| Formula | Symmetry | System | Method | Remark | Result |
|---|---|---|---|---|---|
| CaP2O6 | Cc, #9 | H_i center, at the chemical potential limit most favorable to the defect | ML-r2SCAN with HSE06 band edges | further charges may be stable | formation energy with Fermi level in mid gap 1.5 eV |
| BaPd3Sn2 | P6/mmm | - | ML-r2SCAN | - | shear modulus 29 GPa |
| W7PbCa23PoO48 | P-1, #2 | - | ML-r2SCAN | - | electronic permittivity 4.4 |
| amorphous Ga17As10Te73 | - | - | ML-r2SCAN+D3 | a learned potential made the glass | formation energy 0.0 eV/atom |
| PbCaO4 | P-1, #2 | - | ML-r2SCAN | - | electronic permittivity 4.6 |
| In0.125Al0.375Ga0.5As0.1875P0.8125/In0.0625Al0.625Ga0.3125Sb heterojunction grown on InP(001) | - | - | ML-HSE06 with spin–orbit coupling | this method failed a lab check | electron barrier from the first layer into the second 0.4 eV |
| LaGaO3(120) with a Pb(111) overlayer | - | - | ML-r2SCAN+rVV10 with HSE06 band edges | - | electron barrier 2.1 eV |
| Ge2ZrPt7As3 | I-4m2, #119 | - | ML-r2SCAN | - | bulk modulus 165 GPa |
| LiYF4(101) with an Ag(001) overlayer | - | - | ML-r2SCAN+rVV10 | this method failed a lab check | work of separation 0.4 J/m² |
| RuPaGe | P21/m, #11 | (11-2) facet | ML-r2SCAN | - | surface energy 1.4 J/m2 |
| amorphous germanium-arsenic-tellurium-sulfur (27 at.% Ge, 33 at.% As, 27 at.% Te and 13 at.% S) | - | - | ML-r2SCAN with HSE06's shift | a learned potential made the glass; this method failed a lab check | estimated Tauc gap 0.7 eV |
| AlF3(01−12) with a Cu(111) overlayer | - | - | ML-r2SCAN+rVV10 | this method failed a lab check | work of separation 0.4 J/m² |